Task: estimate the ML-r2SCAN with HSE06's shift result for GeTiOx glass (Ge:Ti = 52:48) (remark: a learned potential made the glass; this method failed a lab check).
Answer: predicted Tauc gap 4.49 eV

Q: What does ML-r2SCAN+rVV10 with HSE06 band edges give for D03 LaMg3 (100) on orthorhombic AlInN2 (100) [wurtzite (11-20)] (remark: this method failed a lab check)?
A: The electron barrier is 0.61 eV.

Task: estimate the ML-r2SCAN+rVV10 with HSE06 band edges result for the tantalum diselenide–monolayer zirconium trisulfide interface (remark: this method failed a lab check).
Answer: electron barrier 0.93 eV

Q: What does ML-DFT-HSE06 give for the (111) surface of ZnPdF4 (zinc palladium fluoride) (No. 140) (from the bulk band edges)?
A: The ionization potential is 8.24 eV.

Q: What does an ML model of an optimally tuned hybrid with spin-orbit coupling give for Pr3Re2O9 (praseodymium rhenium oxide) (No. 2) (remark: 4f levels left out)?
A: The predicted band gap is 1.63 eV.

Q: What does ML-DFT-HSE06 give for Au2GaNb2S (gold gallium niobium sulfide) (No. 9)?
A: The predicted band gap is 0.00 eV.

Q: What does ML-DFT-r2SCAN give for the (110) surface of Nb-Ru-Pt-Sn compound Nb2RuPtSn2 (No. 122) (from the bulk band edges)?
A: The ionization potential is 4.71 eV.

Q: What does ML-DFT-r2SCAN give for amorphous As23Ag18Se59 (remark: a learned potential made the glass)?
A: The static dielectric constant is 18.1.

Task: estimate the ML-r2SCAN+rVV10 result for the (001) surface of (BrO)(TaF6) (No. 1).
Answer: surface energy 0.18 J/m²

Q: What does ML-DFT-r2SCAN give for barium platinate (No. 63)?
A: The electronic permittivity is 6.26.

Q: What does ML-DFT-r2SCAN give for Fe–Mo–Sr–B glass (63 at.% Fe, 13 at.% Mo, 5 at.% Sr and 19 at.% B) (remark: a learned potential made the glass; the modulus is about 15% above a fully relaxed glass's)?
A: The Young's modulus is 134 GPa.

Task: estimate the ML-r2SCAN with HSE06 band edges result for VSb2 on CdTe(110) (remark: this method failed a lab check).
Answer: electron barrier 0.39 eV

Task: estimate the ML-r2SCAN+rVV10 result for the (010) surface of NaAu2Br5·2H2O (No. 71).
Answer: ionization potential 6.35 eV

Q: What does ML-r2SCAN+rVV10 with HSE06 band edges give for the titanium (10-11)–monolayer germanium monosulfide interface (remark: this method failed a lab check)?
A: The electron barrier is 1.16 eV.

Q: What does ML-r2SCAN+rVV10 on a learned potential's paths give for vacancy-mediated indium self-diffusion in In3Al3SiS8 (No. 63) (ion charge: 3, path: the easiest)?
A: The migration barrier is 0.78 eV.

Task: estimate the ML-DFT-r2SCAN result for the Sb–Ta antisite pair in Rb2TaSbO6 (No. 146) (charge: 0).
Answer: energy to exchange two nearby atoms -0.03 eV

Task: estimate the ML-DFT-r2SCAN result for crystalline Ta3ZrN4 on top of hafnium silicate (remark: a learned potential made the glass; this method failed a lab check).
Answer: effective work function 4.80 eV

Task: estimate the ML-r2SCAN+rVV10 result for Zr0.49Ta0.44Ba0.07Ox glass (remark: a learned potential made the glass).
Answer: density 6.64 g/cm³

Task: estimate the ML model of the study of a defect (r2SCAN+rVV10, against HSE06's band edges) result for Te on I's site in Tl2ThI6 (C2/c) (remark: further charges may be stable).
Answer: defect's formation energy in mid-gap, under the growth that favours it 0.51 eV

Q: What does ML-DFT-HSE06 give for Rb3Cu2CdBr9 (rubidium copper cadmium bromide) (No. 164)?
A: The predicted band gap is 0.00 eV.

Q: What does ML-r2SCAN+rVV10 give for the Y-Ru-Bi compound Y5RuBi2 (No. 14)?
A: The bulk modulus is 60 GPa.

Q: What does ML-DFT-r2SCAN give for Ni–Ta–P glass (75 at.% Ni, 12 at.% Ta and 13 at.% P) (remark: a learned potential made the glass; the modulus is about 15% above a fully relaxed glass's)?
A: The Young's modulus is 133 GPa.

Q: What does ML-DFT-r2SCAN give for the (011) surface of CaPb2S3 (calcium lead sulfide) (No. 71)?
A: The surface energy is 0.41 J/m².

Task: estimate the ML-r2SCAN with HSE06 band edges result for a Nb6C5/β-Ga2O3 (100) Schottky junction (remark: this method failed a lab check).
Answer: electron barrier 0.21 eV

Q: What does ML-DFT-r2SCAN give for crystalline Au3Ta on top of alumina (remark: a learned potential made the glass)?
A: The unrelaxed work of separation is 1.77 J/m².

Q: What does ML-DFT-r2SCAN give for SrCoRuO6 (strontium cobalt ruthenium oxide) (No. 149) (T = 300 K)?
A: The isotopically pure lattice thermal conductivity is 6.9 W/(m K).

Q: What does ML-r2SCAN+U give for K2FeCr2O8·2H2O (No. 2) (remark: without LO-TO splitting)?
A: The top optical phonon is 3354 cm⁻¹.

Q: What does ML-DFT-r2SCAN give for crystalline Ta3WN4 on top of hafnium oxide, interfacial oxygen 7 nm⁻² (remark: a learned potential made the glass)?
A: The unrelaxed work of separation is 4.28 J/m².

Task: estimate the ML-DFT-r2SCAN result for the La-Mg-Sc-Pt compound La3Mg4ScPt9 (No. 25).
Answer: predicted band gap 0.00 eV

Q: What does ML-r2SCAN with hybrid band edges give for Ga0.7Ge0.3O1.65/monolayer molybdenum diselenide (remark: a learned potential made the glass; this method failed a lab check)?
A: The electron barrier is -0.27 eV.

Task: estimate the ML-DFT-r2SCAN result for an amorphous SiO2–HfO2 dielectric stack incorporating a layer of Sc–Lu–O with cation fractions of 75% Sc and 25% Lu (remark: a learned potential made the glass; this method failed a lab check; the HfO2 is largely crystalline).
Answer: threshold shift -0.145 V

Q: What does ML-r2SCAN+rVV10 with HSE06 band edges give for the cubic lead selenide (111)/hexagonal BaAgP (10-10) interface?
A: The valence offset (film less substrate) is -0.66 eV.